Estimates from a network trained on simulations (not calculations)

| compound | symmetry | functional | n_max − n_min |
|---|---|---|---|
| Ti3B27O9N25 | #1 | ML-r2SCAN and HSE06 | 0.331 |
| C4H6CaN6O8P2 | P21/c | ML-r2SCANh, of the electrons alone, at long wavelengths | 0.144 |
| AlTcSO6 | P-31c | ML-r2SCAN+U and HSE06 | 0.065 |
| Ba4Sr2Se3S3 | #152 | ML-HSE06 | 0.006 |
| Sr4Zr3TiO12 | P312 | ML-r2SCANh, of the electrons alone, at long wavelengths | 0.010 |
| CuS2O7 | I-4m2 | ML-r2SCAN and HSE06 | 0.062 |
| CaNb2O3(AsO4)2 | #15 | ML-r2SCAN | 0.110 |
| Zn(IO3)(OH) | Cc | ML-HSE06 | 0.116 |
| YTaO4 | #16 | ML-HSE06 | 0.072 |
| AcY3MoO9 | #198 | ML-r2SCAN and HSE06 | 0.000 |
| CdGaPS | #160 | ML-HSE06 | 0.064 |
| SrLa2Ga2O7 | #55 | ML-HSE06 | 0.023 |
| BaSrNiTeO6 | #2 | ML-HSE06 | 0.017 |
| Bi2CuO4 | #64 | ML-HSE06 | 0.188 |
| TlHI2 | #12 | ML-r2SCANh, of the electrons alone, at long wavelengths | 0.270 |
| K4Rb2TcPt2O12 | #146 | ML-HSE06 | 0.493 |
| Na4Zn3Se5 | #62 | ML-r2SCAN and r2SCAN+rVV10 | 0.087 |
| LaLuH2O2 | #62 | ML-HSE06, of the electrons alone, at long wavelengths | 0.041 |
| YZn4GaOs2O12 | #160 | ML-HSE06 | 0.076 |
| Sr2ZrTi(BO3)4 | P-1 | ML-r2SCAN | 0.131 |
| Sn4SeTe3 | #2 | ML-r2SCAN and r2SCAN+rVV10 | 0.422 |
| SrZn7As16N28O4 | #82 | ML-HSE06 | 0.024 |
| GeTa(PO4)3 | #1 | ML-HSE06 | 0.036 |
| KRb3AlBi3O8 | #7 | ML-r2SCAN | 0.115 |